Properties predicted by machine learning for materials that may not exist (not simulated directly):

Q: What does ML-HSE06 give for Mn2CuTe2P4O16 (space group Amm2)?
A: The estimated least direct gap is 2.81 eV.

Q: What does ML-r2SCAN+rVV10 give for In₄Cu₃Se (space group I4̄2m, tetragonal)?
A: The permittivity at 633 nm (ε1) is -10.4.